formula	space group	system	functional	remark	result
Ge₀.₅Si₀.₅/Sn₀.₀₃₁₂₅Ge₀.₉₆₈₇₅ heterostructure on Si₀.₂₅Ge₀.₇₅(001)	-	-	ML-HSE06 + spin-orbit coupling	this method failed a lab check	barrier height for electrons going from Si₀.₅Ge₀.₅ to Ge₀.₉₆₈₇₅Sn₀.₀₃₁₂₅ 0.26 eV
trigonal As₃Lu₄O	P3̄1m	-	ML-PBEsol	-	intrinsic resistivity at 300 K 27.7 μΩ-cm
Zr3MoN6	Pnma	Mo migration by the vacancy mechanism, charge: 3, path: the easiest	ML-HSE06 on a learned potential's paths	-	Em 2.47 eV
β-Al₁.₂₅In₀.₂₅Ga₀.₅O₃/β-Al₀.₂₅In₀.₅Ga₁.₂₅O₃ heterostructure on β-Ga₂O₃(010)	-	-	an ML model of a dielectric-dependent hybrid + spin-orbit coupling	this method failed a lab check	barrier height for electrons going from β-Al₁.₂₅In₀.₂₅Ga₀.₅O₃ to β-Al₀.₂₅In₀.₅Ga₁.₂₅O₃ -1.05 eV
Y₃Ge₅/aluminum phosphide (001) Schottky junction	-	-	ML-r2SCAN with HSE06 band edges	this method failed a lab check	electron Schottky barrier 0.35 eV
barium titanate/lead metastannate heterostructure on CaZrO₃(001)	-	-	an ML model of a dielectric-dependent hybrid + spin-orbit coupling	this method failed a lab check	barrier height for holes going from BaTiO₃ to PbSnO₃ -0.23 eV
amorphous B52Mo48 oxynitride with 14% N	-	-	ML-r2SCAN with HSE06's shift	a learned potential made the glass; this method failed a lab check	estimated optical gap E_opt from Tauc extrapolation 3.69 eV
amorphous Al₀.₆₇Hf₀.₃Zr₀.₀₃O₁.₆₇	-	-	ML-r2SCAN+rVV10	a learned potential made the glass	elastic modulus 156 GPa
orthorhombic intermetallic HfAgIn	Pmmn	-	ML-r2SCAN	-	Drude plasma energy ħΩ_p 4.17 eV
kilchoanite (tricalcium disilicate)	-	Ca_Si–Si_Ca double antisite, charge: 0	ML-r2SCAN	-	energy cost of swapping two nearby atoms 4.39 eV
amorphous In55Al24Ga21 oxide	-	-	ML-r2SCAN+rVV10	a learned potential made the glass	mass density 5.76 g cm⁻³
tetragonal tin	I4₁/amd	dilute Rh impurity	ML-r2SCAN	-	E_sol relative to the pure solute element -0.41 eV
NbIr/silicon(001) Schottky junction, with interfacial Ga	-	-	ML-r2SCAN	-	γ_int 0.40 J/m²
rhombohedral intermetallic Cs₂Pd₂Cd	R3̄m	-	ML-r2SCAN+rVV10	-	K0 15.8 GPa
hexagonal BCo₈Hf₉Mo₄Pt	P6̄m2	-	ML-r2SCAN	-	Drude plasma energy ħΩ_p 1.77 eV
monoclinic thallium magnesium oxide (Tl₄Mg₃O₉)	Cm	-	ML-r2SCAN0	without LO-TO splitting	top zone-centre optical mode 624 cm-1
tetragonal Bi₆Gd₂Li₁₁S₂₂Sc₃	P4/mmm	-	ML-r2SCAN	-	K0 54 GPa
amorphous Se₀.₈₇Ge₀.₁₃	-	-	ML-HSE06	a learned potential made the glass	estimated energy gap excluding band tails 2.32 eV
triclinic barium zirconium niobium nitride (Ba₇Zr₂NbN₉)	P1̄	Ba_Zr–Zr_Ba double antisite, charge: 0	ML-r2SCAN	-	energy cost of swapping two nearby atoms 2.50 eV
cubic barium thorium oxide (Ba₆ThO₈)	Fm3̄m	-	ML-r2SCAN	-	lattice contribution to the thermal conductivity at room temperature (directional average, single isotope per element, r2SCAN + BTE) 1.59 W m-1 K-1
tetragonal Cd₂Cl₂₁Ga₆In₃Mg₄	P4̄m2	-	ML-r2SCAN+rVV10	-	electron effective mass 1.05 m₀
tetragonal ordered BeTe₀.₇₅Se₀.₂₅	P4̄m2	Cu_Be defect	ML-r2SCAN with HSE06 band edges	further charges may be stable	trap level Et − Ev (0/-) 0.67 eV
orthorhombic MnO₈RuTaW	Imm2	-	ML-r2SCAN	-	G-modulus 96 GPa
amorphous silicon magnesium titanium oxynitride (Si₀.₇₂Mg₀.₁₈Ti₀.₁O₁.₁₀₈N₀.₄₇₅)	-	-	ML-r2SCAN	a learned potential made the glass	energy of formation per atom -2.32 eV per atom
Sn9In14GeS32	Cc	(110) surface	ML-r2SCAN	-	γ_surf 0.28 J/m²
orthorhombic zinc phosphide (Zn₇P₁₀)	Fdd2	Se_P defect	ML-r2SCAN with HSE06 band edges	further charges may be stable	trap level Et − Ev (+/0) 2.07 eV
orthorhombic zinc calcium tin telluride (ZnCa₂SnTe₄)	Fmm2	(100) slab	ML-r2SCAN	-	γ_surf 0.30 J/m²
amorphous Hf79Zr11Nb10 oxide	-	-	ML-r2SCAN with HSE06's shift	a learned potential made the glass; this method failed a lab check	estimated optical gap E_opt from Tauc extrapolation 4.53 eV
amorphous Zr0.8Mg0.2O1.54P0.17 on GaN	-	-	ML-r2SCAN with hybrid band edges	a learned potential made the glass; this method failed a lab check	ΔEc (barrier for electrons) 1.53 eV
PbZr0.25Ti0.75O3/Sr0.5Pb0.5SnO3 on KTa0.25Nb0.75O3(001)	-	-	an ML model of a dielectric-dependent hybrid + spin-orbit coupling	this method failed a lab check	barrier height for electrons going from PbZr₀.₂₅Ti₀.₇₅O₃ to Sr₀.₅Pb₀.₅SnO₃ 0.50 eV
amorphous iron-zirconium (80 at.% Fe and 20 at.% Zr)	-	-	ML-r2SCAN	a learned potential made the glass; the modulus is about 15% above a fully relaxed glass's	elastic modulus 121 GPa
Ti3Y on amorphous Al2O3	-	-	ML-r2SCAN	a learned potential made the glass; this method failed a lab check	metal gate effective work function 3.45 eV